Q: What does ML-r2SCAN with HSE06 band edges give for a Cl dopant on an O site (Cl$_{O}$) in Ba$_{2}$Ge$_{2}$O$_{7}$Zn (P$\bar{4}$2$_{1}$m, No. 113) (optimal growth conditions for forming the defect) (remark: further charges may be stable)?
A: The ΔH$_{f}$ (E$_{F}$ = E$_{VBM}$ + E$_{g}$/2) is 1.2 eV.

Task: estimate the ML-r2SCAN with HSE06 band edges result for an Y dopant on a Bi site (Y$_{Bi}$) in Bi$_{4}$Cu$_{6}$S$_{9}$ (P1, No. 1) (optimal growth conditions for forming the defect) (remark: further charges may be stable).
Answer: ΔH$_{f}$ (E$_{F}$ = E$_{VBM}$ + E$_{g}$/2) 0.6 eV

Q: What does ML-r2SCAN with HSE06 band edges give for Mg on Y's site in YInO3 (P63cm) (in the growth that favours it most) (remark: further charges may be stable)?
A: The ΔH$_{f}$ (E$_{F}$ = E$_{VBM}$ + E$_{g}$/2) is 2.0 eV.

Q: What does ML-r2SCAN with HSE06 band edges give for interstitial P (P$_{i}$) in AlO$_{9}$P$_{3}$ (P2$_{1}$/c, No. 14) (optimal growth conditions for forming the defect) (remark: further charges may be stable)?
A: The ΔH$_{f}$ (E$_{F}$ = E$_{VBM}$ + E$_{g}$/2) is 5.3 eV.